Properties predicted by machine learning for possibly hypothetical materials:

[ML-r2SCAN+rVV10] monolayer MoSi2N4 on NiAl(110): work of adhesion W_adh for rigid separation = 0.33 J m⁻²
[ML-r2SCAN+rVV10] SCrTe2 (10-10) [P-3m1]: vacuum work function = 5.19 eV
[ML-r2SCAN+rVV10] amorphous La60In15Te25 (remark: a learned potential made the glass): density = 6.25 g/cm³
[ML-r²SCAN] amorphous SiO2/HfO2 stack with an oxide layer whose cations are 75% gallium and 25% holmium (remark: a learned potential made the glass; this method failed a lab check; the HfO2 is largely crystalline): Vt shift = -0.020 V
[an ML model of a dielectric-dependent hybrid+SOC] Bi0.5Y0.5InO3–BaSnO3 heterointerface grown on La0.5Y0.5Sc0.5Lu0.5O3(001) (remark: this method failed a lab check): conduction band lineup (BaSnO3 measured from Y0.5Bi0.5InO3) = -2.19 eV
[ML-r2SCAN with HSE06 band edges] rhombohedral NaErS2 [R-3m, rhombohedral], Co at the Er position, in the growth environment that most promotes this defect (remark: further charges may be stable): defect formation energy E^f for a mid-gap Fermi level = 1.02 eV
[ML-HSE06] Ba7Ce7HgP15 [P-1]: estimated electronic band gap = 0.96 eV
[ML-r²SCAN] Pt2Ge/GaAs(110) stack: interface energy E_int = 0.46 J m⁻²